Properties predicted by machine learning for real and hypothetical materials (not calculations)

1. YH2 on ZnO(0001): ML-r2SCAN with HSE06 band edges (remark: this method failed a lab check) n-SBH -0.39 eV
2. Ti2Ga3/AlGaAs2(001) metal-semiconductor junction: ML-r2SCAN with HSE06 band edges (remark: this method failed a lab check) n-SBH 0.81 eV
3. ZrZn on Ge(111): ML-r2SCAN with HSE06 band edges (remark: this method failed a lab check) n-SBH 0.48 eV
4. ScCu2Ga on InAs(001): ML-r2SCAN with HSE06 band edges (remark: this method failed a lab check) n-SBH -0.65 eV
5. RhO2/N-terminated diamond(001) metal-semiconductor junction: ML-r2SCAN with HSE06 band edges (remark: this method failed a lab check) n-SBH 3.45 eV
6. HfGe2/InAlAs2(110) metal-semiconductor junction: ML-r2SCAN with HSE06 band edges (remark: this method failed a lab check) n-SBH 0.49 eV
7. TiAl3/InAlP2(110) metal-semiconductor junction: ML-r2SCAN with HSE06 band edges (remark: this method failed a lab check) n-SBH 0.87 eV
8. ScPt3 on InGaAs2(001): ML-r2SCAN with HSE06 band edges (remark: this method failed a lab check) n-SBH -0.08 eV
9. Be5Au/Si(001) metal-semiconductor junction, with segregated Sb: ML-r2SCAN with HSE06 band edges (remark: this method failed a lab check) n-SBH 0.39 eV
10. ZrRuSi/β-Ga2O3(-201) metal-semiconductor junction: ML-r2SCAN with HSE06 band edges (remark: this method failed a lab check) n-SBH -0.17 eV
11. ZrRh3/F-terminated diamond(001) metal-semiconductor junction: ML-r2SCAN with HSE06 band edges (remark: this method failed a lab check) n-SBH 0.77 eV
12. IrSi/N-terminated diamond(111) metal-semiconductor junction: ML-r2SCAN with HSE06 band edges (remark: this method failed a lab check) n-SBH 1.26 eV
13. Pd2Ge/Si(110) metal-semiconductor junction: ML-r2SCAN with HSE06 band edges (remark: this method failed a lab check) n-SBH 0.58 eV
14. MoB/GaAs(110) metal-semiconductor junction: ML-r2SCAN with HSE06 band edges (remark: this method failed a lab check) n-SBH 0.46 eV
15. Hf2Cu/Ge(001) metal-semiconductor junction: ML-r2SCAN with HSE06 band edges (remark: this method failed a lab check) n-SBH 0.42 eV
16. InP3 on In2AsP(001): ML-r2SCAN with HSE06 band edges (remark: this method failed a lab check) n-SBH -0.01 eV
17. Ni3B/Si(001) metal-semiconductor junction, with segregated La: ML-r2SCAN with HSE06 band edges (remark: this method failed a lab check) n-SBH 0.39 eV
18. ScPt on ZnO(10-10): ML-r2SCAN with HSE06 band edges (remark: this method failed a lab check) n-SBH -0.26 eV
19. Ni2P/AlP(001) metal-semiconductor junction: ML-r2SCAN with HSE06 band edges (remark: this method failed a lab check) n-SBH 0.81 eV
20. ErAu/3C-SiC(110) metal-semiconductor junction: ML-r2SCAN with HSE06 band edges (remark: this method failed a lab check; 4f levels left out) n-SBH 0.72 eV
21. In on β-Ga2O3(001): ML-r2SCAN with HSE06 band edges (remark: this method failed a lab check) n-SBH 0.86 eV
22. W2B on 4H-SiC(0001): ML-r2SCAN with HSE06 band edges (remark: this method failed a lab check) n-SBH 1.23 eV
23. WSi2/ZnO(10-10) metal-semiconductor junction: ML-r2SCAN with HSE06 band edges (remark: this method failed a lab check) n-SBH -0.14 eV
24. PtSn/AlN(10-10) metal-semiconductor junction: ML-r2SCAN with HSE06 band edges (remark: this method failed a lab check) n-SBH 3.15 eV